Estimates, from a fitted model

# ML-estimated relative permittivity; ML-estimated formation enthalpy [eV/atom]; ML-estimated Debye temperature [kelvins]; ML-estimated average volume per atom [Å³]; ML-estimated fundamental gap [eV]
ScCu2SbO6 is 13.9, -1.9, 485, 11.23, 2.51
Cr0.71Re0.29O2 is 20.3, -2.1, 608, 10.09, 1.03
Nd3As2O5F9 is 10.0, -3.3, 346, 13.28, 5.90
Hg2Ba2H2S2O11 (#57) is 11.1, -1.8, 243, 13.76, 4.06
TaNdBa2O6 is 38.9, -3.4, 355, 15.78, 4.36
Ca2ErO5 is 13.8, -3.0, 458, 13.40, 4.59
Sn4Ti2Eu2Se8S3 is 38.7, -1.1, 197, 25.0, 0.86
NbSBr3 is 7.3, -1.0, 149, 28.0, 1.56
Sc3Nd7Si4O23 is 14.7, -3.7, 483, 12.81, 5.71
RbGaH8N4 is 6.1, -0.36, 341, 10.74, 4.01
RbEuMo2O8 is 9.5, -2.5, 285, 15.98, 3.29
MnBa2Ge2O7 is 9.6, -2.5, 335, 16.60, 3.64
CsTePO5 is 10.8, -2.0, 252, 17.15, 4.29
NaGaS2O6 is 7.4, -1.7, 378, 12.87, 5.66
BaEu6Ge7O24 is 11.4, -2.7, 372, 13.97, 3.42
La0.1Ca0.9MnO3 is 35.3, -2.6, 621, 10.59, 1.48